Estimated by a model fitted to DFT

* tetragonal Ti5Si4(101) on a β-Mn-type Mo3Al2C(100) substrate: estimated r²SCAN+rVV10 work of separation per unit area 4.82 J m-2
* orthorhombic Pd2B(110) on a trigonal GeO2(10-10) substrate: estimated r²SCAN+rVV10 (remark: this method failed a lab check: work of separation) work of separation per unit area 1.99 J m-2
* body-centered cubic Nb(110) on a cubic SnTe(100) substrate: estimated r²SCAN+rVV10 (remark: this method failed a lab check: work of separation) work of separation per unit area 2.69 J m-2
* Rh(111) in contact with Mo-ended cubic perovskite-type SrMoO3(001): estimated r²SCAN+rVV10 (remark: this method has passed no lab check, and failed one on pairs that react) interface separation energy 2.81 J m-2
* Pnma ZrPtGe(001) on I4/mcm CsN3(110): estimated r²SCAN+rVV10 (remark: this method failed a lab check: work of separation) work of separation per unit area 0.37 J m-2
* fcc Cu(100) on a L12 Ni3Si(111) substrate: estimated r²SCAN+rVV10 work of separation per unit area 3.66 J m-2
* A15 Nb3Au(100) on a tetragonal MnIr(112) substrate: estimated r²SCAN+rVV10 work of separation per unit area 4.35 J m-2
* Fm-3m Co(100) on R-3 BaSnF6(01-12): estimated r²SCAN+rVV10 (remark: this method failed a lab check: work of separation) work of separation per unit area 0.42 J m-2
* I4/mmm MoSi2(101) on Cmcm CaSO4(001): estimated r²SCAN+rVV10 (remark: this method failed a lab check: work of separation) work of separation per unit area 0.45 J m-2
* Fm-3m Al(111) on P-4m2 Ga2AsP(100) [zincblende (110)]: estimated r²SCAN+rVV10 (remark: this method failed a lab check: work of separation) work of separation per unit area 1.04 J m-2
* Im-3m W(100) on Fd-3m Bi2Ru2O7(100): estimated r²SCAN+rVV10 work of separation per unit area 4.38 J m-2
* hexagonal MoP(10-11) on a cubic K2SiF6(111) substrate: estimated r²SCAN+rVV10 (remark: this method failed a lab check: work of separation) work of separation per unit area 0.34 J m-2